Read every value below as a machine-learned estimate of what the stated method would give, not as a calculation or measurement. Some random noise has been added.

ML-predicted HSE06 puts the association energy (energy released on pairing, with all species neutral) for a single Sb atom replacing Si directly beside vanadium on the Si sublattice in Si at 0.84 eV.
The predicted binding energy (neutral pair relative to its separate neutral parts, positive if bound) for a pair of adjacent defects in wurtzite GaN comprising an extra Cu atom between lattice sites and a single Ga vacancy, using ML-predicted HSE06, is 7.0 eV.
This section concerns a defect pair in wurtzite AlN with a single Se atom replacing N next to interstitial H, whose neutral binding energy (referenced to the two isolated neutral defects, positive if pairing is favoured) in ML-predicted HSE06 is 0.6 eV.
The interface segregation energy that ML-predicted r2SCAN assigns to the N-on-Ge substitution at the interface between Be (hcp) and Ge(111) (remark: an idealized interface) is -1.65 eV.
At the ML-predicted HSE06 level, the defect binding energy (pair and separate parts all uncharged, positive means bound) for the La-on-Si substitution paired with Ag at a site normally held by Si at nearest-neighbour distance in SiGe, ordered as zinc blende (the real alloy is random) is 0.9 eV.
